Estimated by a model fitted to DFT

surrogate HSE06 predicts that a substitutional tungsten impurity at the indium site neighboring a substitutional scandium impurity at the indium site (W_In–Sc_In) in zinc-blende InP has a binding energy Eb ((Sc_In–W_In)^{••} from Sc_In^{×} + W_In^{••}, energy cost of separating the pair) of 0.02 eV.

ML-predicted HSE06 predicts that Si on C's site next to a vacancy of Si in 4H-SiC (P63mc) has a binding energy Eb (EF at the VBM, energy cost of separating the pair) of 3.55 eV.

surrogate HSE06 gives a substitutional zirconium impurity at the germanium site neighboring a substitutional nitrogen impurity at the oxygen site (Zr_Ge–N_O) in quartz-type GeO2 (remark: shallow levels aren't counted) a transition level ε(+/0) measured from the VBM of 1.83 eV.

estimated HSE06 gives an iron interstitial defect neighboring a substitutional zirconium impurity at the gallium site (Fe_i–Zr_Ga) in monoclinic Ga2O3 a binding energy Eb ((Zr_Ga–Fe_i)^{••} from Zr_Ga^{•} + Fe_i^{•}, energy cost of separating the pair) of -0.47 eV.

ML-estimated r2SCAN gives O migration by the vacancy mechanism in CoSi2 (Fm-3m) (fluorite-type, on Si's site, paired with a vacancy of Si) a migration barrier of 1.92 eV.

surrogate HSE06 gives a substitutional tungsten impurity at the hafnium site neighboring a substitutional carbon impurity at the oxygen site (W_Hf–C_O) in polar orthorhombic HfO2 (Pca2_1, #29) a binding energy Eb ((C_O–W_Hf)′′ from C_O′′ + W_Hf^{×}, energy cost of separating the pair) of 0.78 eV.

ML-r2SCAN gives diffusion of interstitial nickel in ZrO2 (P2_1/c, #14) (monoclinic, +1 charge state) a migration barrier of 2.49 eV.

ML-estimated HSE06 predicts that a sodium interstitial defect neighboring zinc on a lattice site (Na_i–Zn_Si) in Si-I (remark: shallow levels aren't counted) has a transition level ε(0/−) measured from the VBM of 0.26 eV.

ML-predicted HSE06 predicts that an aluminum vacancy neighboring a substitutional beryllium impurity at the aluminum site (V_Al–Be_Al) in alpha-Al2O3 (R-3c, #167) (remark: shallow levels aren't counted) has a transition level ε(0/−) measured from the VBM of 1.48 eV.

ML-HSE06 gives a substitutional niobium impurity at the beryllium site neighboring a substitutional iron impurity at the beryllium site (Nb_Be–Fe_Be) in α-BeO (remark: shallow levels aren't counted) a transition level ε(2+/+) measured from the VBM of 3.5 eV.

ML-HSE06 predicts that a substitutional silicon impurity at the boron site neighboring a substitutional lanthanum impurity at the boron site (Si_B–La_B) in hexagonal BN has a binding energy Eb ((La_B–Si_B)^{••} from La_B^{•} + Si_B^{•}, energy cost of separating the pair) of -0.03 eV.

surrogate r2SCAN predicts that diffusion of interstitial arsenic in HfZrO4 (Pc, #7) (ordered ferroelectric, +1 charge state) has a migration barrier of 1.29 eV.

surrogate r2SCAN gives vacancy-assisted diffusion of substitutional beryllium on gold sites in Au (Fm-3m, #225) (fcc) a migration barrier of 0.29 eV.

ML-r2SCAN gives diffusion of interstitial argon in AlN (P6_3mc, #186) (wurtzite, neutral) a migration barrier of 1.02 eV.

estimated HSE06 gives a sodium interstitial defect neighboring a substitutional sodium impurity at the silicon site (Na_i–Na_Si) in quartz (SiO2) (P3_221, #154) (remark: shallow levels aren't counted) a transition level ε(2+/+) measured from the VBM of 0.43 eV.

ML-predicted HSE06 gives an oxygen interstitial defect neighboring a substitutional phosphorus impurity at the selenium site (O_i–P_Se) in zinc-blende ZnSe (F-43m, #216) (remark: shallow levels aren't counted) a transition level ε(0/−) measured from the VBM of 0.74 eV.

estimated r2SCAN predicts that diffusion of interstitial chromium in MgO (Fm-3m, #225) (rock-salt, neutral) has a migration barrier of 0.42 eV.

estimated r2SCAN gives vacancy-assisted diffusion of substitutional lutetium on zinc sites in ZnS (F-43m, #216) (zinc-blende, -1 charge state) a migration barrier of 1.63 eV.

ML-HSE06 gives a substitutional scandium impurity at the hafnium site neighboring a substitutional fluorine impurity at the oxygen site (Sc_Hf–F_O) in hafnon (HfSiO4) a binding energy Eb ((F_O–Sc_Hf)^{•} from F_O^{•} + Sc_Hf^{×}, energy cost of separating the pair) of 0.34 eV.

ML-predicted HSE06 predicts that a substitutional scandium impurity at the silicon site neighboring a substitutional boron impurity at the silicon site (Sc_Si–B_Si) in beta-Si3N4 has a binding energy Eb ((B_Si–Sc_Si)^{×} from B_Si^{×} + Sc_Si^{×}, energy cost of separating the pair) of 1.04 eV.

ML-HSE06 predicts that a substitutional phosphorus impurity at the oxygen site neighboring a substitutional carbon impurity at the oxygen site (P_O–C_O) in zincite (ZnO) (remark: shallow levels aren't counted) has a transition level ε(+/0) measured from the VBM of 1.64 eV.

ML-predicted HSE06 gives Cd on La's site next to Zn on Al's site in rhombohedral LaAlO3 (R-3c) a binding energy Eb ((Cd_La–Zn_Al)′ from Cd_La′ + Zn_Al^{×}, energy cost of separating the pair) of 0.31 eV.

estimated HSE06 gives a substitutional selenium impurity at the nitrogen site neighboring a substitutional potassium impurity at the gallium site (Se_N–K_Ga) in wurtzite GaN a binding energy Eb (EF at midgap, energy cost of separating the pair) of 1.11 eV.

ML-HSE06 gives a substitutional magnesium impurity at the gallium site neighboring a substitutional aluminum impurity at the zinc site (Mg_Ga–Al_Zn) in InGaZnO4 (P2/m, #10) (ordered alloy phase) a binding energy Eb (neutral pair from neutral constituents, energy cost of separating the pair) of 2.99 eV.

estimated HSE06 predicts that a nitrogen interstitial defect neighboring a substitutional nitrogen impurity at the oxygen site (N_i–N_O) in cubic CeO2 has a binding energy Eb ((N_O–N_i)′′ from N_O′ + N_i′, energy cost of separating the pair) of 0.14 eV.

surrogate HSE06 predicts that a substitutional tin impurity at the tungsten site neighboring a substitutional carbon impurity at the tungsten site (Sn_W–C_W) in 2H-WSe2 (remark: shallow levels aren't counted) has a transition level ε(2−/3−) measured down from the CBM of 0.03 eV.